These calculated values have been blurred a little, so none is exact

Q: What does approximate HSE give for C on O's site next to W on In's site in bixbyite In2O3 (Ia-3) (remark: C_O–W_In(+5) has rearranged away from the named sites; the host may rearrange around C_O–W_In(+5); C_O–W_In(+5) may not be converged; a level of C_O–W_In may be missing)?
A: The E(5+/3+) - E_VBM is 1.2 eV.

Task: estimate the approximate HSE result for As on Si's site next to a vacancy of Si in diamond cubic Si (Fd-3m).
Answer: E(1+/0) - E_VBM 0.08 eV

Q: What does approximate HSE give for a N_{O}-S_{O} pair in monoclinic hafnium oxide (P21/c) (remark: N_O–S_O(+5) may not be converged; the host may rearrange around N_O–S_O(+3); a level of N_O–S_O may be missing)?
A: The E(5+/3+) - E_VBM is 1.67 eV.

Q: What does approximate HSE give for a C_{N}-In_{Ga} pair in wurtzite gallium nitride?
A: The E(3+/0) - E_VBM is 0.43 eV.

Task: estimate the approximate HSE result for Y on Al's site next to Zn on Al's site in wurtzite AlN (P63mc).
Answer: E(1+/0) - E_VBM 0.76 eV

Q: What does approximate HSE give for an O_{i}-O_{i} pair in α-quartz silica?
A: The E(0/1-) - E_VBM is 4.7 eV.

Q: What does approximate HSE give for the V_{Al} defect in corundum (alumina) (remark: v_Al can rearrange into a lower defect)?
A: The E(1-/2-) - E_VBM is 1.27 eV.

Task: estimate the approximate HSE result for Cl on O's site next to N on O's site in monoclinic ZrO2 (P21/c).
Answer: E(0/1-) - E_VBM 5.37 eV

Task: estimate the approximate HSE result for a Be_{C}-C_{i} pair in carbon (Fd-3m) (remark: Be_C–C_i(0) has rearranged away from the named sites).
Answer: E(0/2-) - E_VBM 4.61 eV

Task: estimate the approximate HSE result for a C_{N}-P_{Si} pair in β-silicon nitride.
Answer: E(1+/0) - E_VBM 1.74 eV